Within ML-r2SCAN+rVV10 with HSE06 band edges, I4/mmm NbGa3(001) on Fm-3m LiBr(100), fit 3 (remark: this method failed a lab check) is found to have an electron Schottky barrier of 2.81 eV.
Within ML-r2SCAN+rVV10 with HSE06 band edges, hexagonal Mg (0001) on an orthorhombic MoO<sub>3</sub> (100) substrate (remark: this method failed a lab check) is found to have an electron Schottky barrier of 0.12 eV.
R-3m Y2C(10-14) on Pna21 CdP2(110) was studied in ML-r2SCAN+rVV10 with HSE06 band edges (remark: this method failed a lab check), where its electron Schottky barrier equals 0.79 eV.
P63/mmc Tb(0001) on P63/mmc InGaO3(0001) was studied in ML-r2SCAN+rVV10 with HSE06 band edges (remark: this method failed a lab check; 4f levels left out), where its electron Schottky barrier equals -0.44 eV.
cubic Co<sub>2</sub>MnSi (111) on a rhombohedral B<sub>6</sub>As (10-11) substrate was studied in ML-r2SCAN+rVV10 with HSE06 band edges (remark: this method failed a lab check), where its electron Schottky barrier equals 1.46 eV.
Within ML-r2SCAN+rVV10 with HSE06 band edges, Pm-3m PrCd(100) on P4/nmm PrOCl(001) (remark: this method failed a lab check; 4f levels left out) is found to have an electron Schottky barrier of 0.89 eV.
P-3m1 Ti2O(0001) on Fm-3m CaF2(110) was studied in ML-r2SCAN+rVV10 with HSE06 band edges (remark: this method failed a lab check), where its electron Schottky barrier equals 1.91 eV.
fcc Ac (111) on a tetragonal Sr<sub>3</sub>Ti<sub>2</sub>O<sub>7</sub> (001) substrate was studied in ML-r2SCAN+rVV10 with HSE06 band edges (remark: this method failed a lab check), where its electron Schottky barrier equals 0.06 eV.
C2/m TiO(201) on F-43m GaP(110) was studied in ML-r2SCAN+rVV10 with HSE06 band edges (remark: this method failed a lab check), where its electron Schottky barrier equals 1.25 eV.
NaTl-type LiGa (110) on a cubic GaAs (110) substrate, fit 2 was studied in ML-r2SCAN+rVV10 with HSE06 band edges (remark: this method failed a lab check), where its electron Schottky barrier equals 0.55 eV.
Within ML-r2SCAN+rVV10 with HSE06 band edges, monoclinic HfTe<sub>3</sub> (001) on an InSe (0001) (P6<sub>3</sub>/mmc) substrate (remark: this method failed a lab check) is found to have an electron Schottky barrier of 0.45 eV.
Within ML-r2SCAN+rVV10 with HSE06 band edges, cubic YH<sub>2</sub> (111) on a tetragonal CsN<sub>3</sub> (100) substrate (remark: this method failed a lab check) is found to have an electron Schottky barrier of 0.99 eV.
Within ML-r2SCAN+rVV10 with HSE06 band edges, tetragonal Mo<sub>2</sub>B (211) on an orthorhombic RuAs<sub>2</sub> (010) substrate (remark: this method failed a lab check) is found to have an electron Schottky barrier of -0.04 eV.
Within ML-r2SCAN+rVV10 with HSE06 band edges, fcc Ag (100) on a tetragonal LaOCl (001) substrate (remark: this method failed a lab check) is found to have an electron Schottky barrier of 1.37 eV.
Cmcm ZrGe2(010) on Ama2 Sr2GeSe4(010) was studied in ML-r2SCAN+rVV10 with HSE06 band edges (remark: this method failed a lab check), where its electron Schottky barrier equals 0.55 eV.
bcc Nb (110) on a rhombohedral CrCl<sub>3</sub> (0001) substrate was studied in ML-r2SCAN+rVV10 with HSE06 band edges (remark: this method failed a lab check), where its electron Schottky barrier equals 0.96 eV.
Within ML-r2SCAN+rVV10 with HSE06 band edges, bcc W (110) on a rock-salt TbN (100) substrate (remark: this method failed a lab check; 4f levels left out) is found to have an electron Schottky barrier of -0.27 eV.
cubic FeNi<sub>3</sub> (110) on a spinel MgIn<sub>2</sub>S<sub>4</sub> (100) substrate was studied in ML-r2SCAN+rVV10 with HSE06 band edges (remark: this method failed a lab check), where its electron Schottky barrier equals 0.48 eV.
fcc Pt (111) on a cubic C (110) substrate, fit 2 was studied in ML-r2SCAN+rVV10 with HSE06 band edges (remark: this method failed a lab check), where its electron Schottky barrier equals 4.07 eV.
fcc Ag (110) on an orthorhombic CsS (011) substrate, fit 4 was studied in ML-r2SCAN+rVV10 with HSE06 band edges (remark: this method failed a lab check), where its electron Schottky barrier equals 1.46 eV.
Within ML-r2SCAN+rVV10 with HSE06 band edges, tetragonal WSi<sub>2</sub> (001) on a trigonal CaMg<sub>2</sub>N<sub>2</sub> (0001) substrate (remark: this method failed a lab check) is found to have an electron Schottky barrier of 2.01 eV.
Within ML-r2SCAN+rVV10 with HSE06 band edges, NaTl-type LiGa (110) on a tetragonal Ba<sub>3</sub>SiO<sub>5</sub> (112) substrate (remark: this method failed a lab check) is found to have an electron Schottky barrier of 3.05 eV.
Within ML-r2SCAN+rVV10 with HSE06 band edges, Pnma ZrGe(010) on F-43m InP(100) (remark: this method failed a lab check) is found to have an electron Schottky barrier of 0.54 eV.
orthorhombic BaPd (010) on a half-Heusler LiAlGe (110) substrate was studied in ML-r2SCAN+rVV10 with HSE06 band edges (remark: this method failed a lab check), where its electron Schottky barrier equals 0.23 eV.
hexagonal TiB<sub>2</sub> (10-12) on a rhombohedral AgScO<sub>2</sub> (01-12) substrate, fit 2 was studied in ML-r2SCAN+rVV10 with HSE06 band edges (remark: this method failed a lab check), where its electron Schottky barrier equals 1.02 eV.
Pm-3m TiTc(110) on P-3m1 SnS2(0001) was studied in ML-r2SCAN+rVV10 with HSE06 band edges (remark: this method failed a lab check), where its electron Schottky barrier equals 0.71 eV.
tetragonal HfSiS (001) on a pyroxene-type BiGaO<sub>3</sub> (010) substrate was studied in ML-r2SCAN+rVV10 with HSE06 band edges (remark: this method failed a lab check), where its electron Schottky barrier equals 2.10 eV.
R-3 Pd20Te7(01-12) on I-42m Cu2CdGeSe4(001) was studied in ML-r2SCAN+rVV10 with HSE06 band edges (remark: this method failed a lab check), where its electron Schottky barrier equals 0.19 eV.
a film of VTc (100) on Rb₂PtCl₆ (111) was studied in ML-r2SCAN+rVV10 with HSE06 band edges (remark: this method failed a lab check), where its electron Schottky barrier equals 0.48 eV.
α2-Ti<sub>3</sub>Al (0001) on a cubic RbH (110) substrate was studied in ML-r2SCAN+rVV10 with HSE06 band edges (remark: this method failed a lab check), where its electron Schottky barrier equals 0.36 eV.
hexagonal Dy (10-11) on a cubic AlAs (110) substrate was studied in ML-r2SCAN+rVV10 with HSE06 band edges (remark: this method failed a lab check; 4f levels left out), where its electron Schottky barrier equals 0.67 eV.
Within ML-r2SCAN+rVV10 with HSE06 band edges, fcc Pb (111) on a spinel ZnRh<sub>2</sub>O<sub>4</sub> (111) substrate (remark: this method failed a lab check) is found to have an electron Schottky barrier of 1.35 eV.